Compound & Space group & System & Theory & Remark & Result \\
\hline
Sc$_2$SiGeRu & P$\bar{3}$, #147 & - & ML-r2SCAN & - & plasma energy 2.15 eV \\
amorphous Hf51Sb21Al15Lu13 oxide & - & - & ML-r²SCAN+rVV10 & a learned potential made the glass & density ρ 7.86 g/cm3 \\
Na$_5$Mn$_2$AlF$_{12}$ & P$\bar{1}$, #2 & - & ML-r²SCAN+U, with HSE06's ε∞ & - & ε(0) 10.0 \\
Mn$_3$GaC & Pm$\bar{3}$m, #221 & (Ga_Mn + Mn_Ga) defect complex, charge: 0 & ML-r2SCAN & - & energy cost of swapping two nearby atoms 1.96 eV \\
rhombohedral ScBO$_3$(10$\bar{1}$4) covered by trigonal AgScSe$_2$(10$\bar{1}$2) & - & - & ML-r²SCAN+rVV10 & this method failed a lab check & work of separation 0.87 J/m² \\
ScFeSi & Pnma, #62 & (Fe_Si + Si_Fe) defect complex, charge: 0 & ML-r2SCAN & - & energy cost of swapping two nearby atoms 2.16 eV \\
BiSb$_3$Te$_3$O$_9$F$_6$ & P2$_1$/c, #14 & - & ML-r2SCAN & - & hole effective mass m$_h$* 3.17 m₀ \\
Zn$_5$In$_2$Si & I4/mmm, #139 & (100) surface & ML-RPBE & - & HCOO adsorption energy (RPBE) -0.83 eV \\
cubic SrTe(100)/tetragonal GeO$_2$(100) & - & - & ML-r²SCAN+rVV10 with HSE06 band edges & - & valence band step from the substrate to the film 3.56 eV \\
La$_3$U$_3$Ni$_6$MoO$_{24}$ & P$\bar{3}$1c, #163 & - & ML-r²SCAN+U & - & E$_{form}$ -2.47 eV atom⁻¹ \\
melt-quenched amorphous 30.2B$_2$O$_3$-56.1SiO$_2$-13.7Al$_2$O$_3$ (mol%) & - & - & ML-r2SCAN & a learned potential made the glass & static relative permittivity 4.07 \\
In$_{0.1875}$Al$_{0.8125}$As$_{0.75}$P$_{0.25}$/InP on a (110) Zn$_{0.0625}$Cd$_{0.9375}$Se substrate & - & - & ML-HSE06 + spin-orbit coupling & this method failed a lab check & valence band step from the second layer to the first layer 0.08 eV \\
bilayer WSe2 (group 160) & - & - & ML-r²SCAN+rVV10 & this method failed a lab check & work of separation 0.350 J/m² \\
Nb$_5$Ga$_5$Co$_5$Ni$_2$Ir$_3$ & P$\bar{4}$, #81 & - & ML-r2SCAN & - & E$_{form}$ -0.41 eV atom⁻¹ \\
Ru(0001) on top of BaSO$_4$(001) (baryte structure) & - & - & ML-r²SCAN+rVV10 with HSE06 band edges & - & E$_c$ − E$_F$ at the interface 3.98 eV \\
Zr$_3$Tl$_6$Pb$_4$S$_{15}$ & C2/c, #15 & - & ML-r²SCAN and r²SCAN+rVV10 & - & ε(0) 43.0 \\